# Machine-learning estimates for materials that may not exist (not calculations)

Crystal & Space group & System & Theory & Remark & Result \\
\hline
amorphous La60Sb40 oxide & - & - & ML-r²SCAN & a learned potential made the glass & estimated E_gap (incl. tail states) 3.37 eV \\
amorphous Ge55Sb29S16 & - & - & ML-r2SCAN+rVV10 & a learned potential made the glass & ΔE_f 0.08 eV/atom \\
AgBiW2O8 & C2/m & Ag–Bi antisite pair, charge: 0 & ML-r²SCAN & - & close anti-site pair energy 0.87 eV \\
LaScC2 & Pbam & neutral carbon vacancy, μ_C at the C-rich limit & ML-r²SCAN & - & formation energy E_f 1.47 eV \\